{"compound": "CdZn2S3", "space_group": "Fdd2", "method": "ML-r2SCANh", "predicted Eg [eV]": 2.9}
{"compound": "K2Al2As2O7", "space_group": "P-3m1", "method": "ML-r2SCAN", "ion-clamped dielectric constant": 2.7}
{"compound": "film of cubic Rb2Se(110) on hexagonal Zr5Al3C(10-11), fit 2", "method": "ML-r2SCAN+rVV10", "remark": "this method failed a lab check", "W_sep [J/m^2]": 1.1}
{"compound": "Y2AlBiBr2O5", "space_group": "C2/m", "method": "ML-HSE06", "predicted Eg [eV]": 3.9}
{"compound": "BaCaMn4Sb4", "space_group": "P-1", "method": "ML-r2SCAN+rVV10", "mh [m0]": 0.8}
{"compound": "tetragonal Mo2B(001)/orthorhombic ThS2(001) Schottky contact, fit 2", "method": "ML-r2SCAN+rVV10 with HSE06 band edges", "remark": "this method failed a lab check", "electron injection barrier [eV]": -0.1}
{"compound": "amorphous As27Ga9Ge4S60", "method": "an ML model of a learned potential", "mass density [g/cm3]": 3.0}
{"compound": "Sr in Ag at 600 K", "method": "ML-r2SCAN", "ΔG_seg at grain boundaries [eV]": -0.9}
{"compound": "SrHo2Te2Se2", "space_group": "P2/m", "system": "(111) surface plane", "method": "ML-r2SCAN+rVV10", "remark": "4f levels left out", "VBM depth below vacuum [eV]": 5.2}
{"compound": "La2ZnSi10", "space_group": "I4/mmm", "method": "ML-r2SCAN", "heat of formation [eV per atom]": -0.2}
{"compound": "NaCdAs", "space_group": "P4/nmm", "system": "(110) surface", "method": "ML-r2SCAN", "VBM depth below vacuum [eV]": 3.7}
{"compound": "Ca5Ga2As6", "space_group": "Pbam", "system": "C_As, in the growth limit that most favours this defect", "method": "ML-r2SCAN with HSE06 band edges", "remark": "further charges may be stable", "energy of defect formation with the Fermi level at the gap centre [eV]": 3.0}
{"compound": "NaInGa2Br8", "space_group": "R-3", "method": "ML-r2SCAN+rVV10", "mh [m0]": 4}
{"compound": "BaV4O10", "space_group": "P-1", "method": "ML-r2SCAN+U", "conduction-band effective mass [m0]": 7}
{"compound": "amorphous Zn25Se75", "method": "ML-r2SCAN+rVV10", "remark": "a learned potential made the glass", "Young's modulus (Y) [GPa]": 21}
{"compound": "Ge2Po2S", "space_group": "Cmc2_1", "system": "(150) surface plane", "method": "an ML model of the study of adsorption in HSE06+D4 (starting from r2SCAN's structures)", "adsorption energy ΔE_H calculated with HSE06+D4 [eV]": 0.1}
{"compound": "Ni5La2Si", "space_group": "I4/mmm", "system": "(116) surface", "method": "an ML model of the study of adsorption in HSE06 (starting from r2SCAN's structures)", "HSE06 ΔE_ads(S) [eV]": -3.0}
{"compound": "BaMn(SO4)2", "space_group": "R-3", "method": "ML-r2SCAN+U", "mh [m0]": 7}
{"compound": "K2RbNd3Sb6S14O7", "space_group": "P-1", "method": "ML-HSE06", "ion-clamped dielectric constant": 4.9}
{"compound": "amorphous 43.1MgO·19Al2O3·26.1SiO2·11.8Sc2O3", "method": "ML-HSE06", "remark": "a learned potential made the glass", "predicted band gap (tail states included) [eV]": 5.3}
{"compound": "amorphous Ge14S70Te16", "method": "ML-r2SCAN+rVV10", "remark": "a learned potential made the glass", "formation energy per atom (E_form) [eV per atom]": 0.0}
{"compound": "Ag2Rh2O7", "space_group": "Fd-3m", "method": "ML-PBEsol", "electron-phonon resistivity at 300 K [uOhm cm]": 79}
{"compound": "Hf (hafnium metal)", "space_group": "P6_3/mmc", "system": "dilute solid solution of cobalt", "method": "ML-r2SCAN", "dissolution energy from the elemental solute [eV]": 1.1}
{"compound": "Mg3Cd3Ni2O8", "space_group": "I4/mmm", "method": "ML-HSE06", "ion-clamped dielectric constant": 4.3}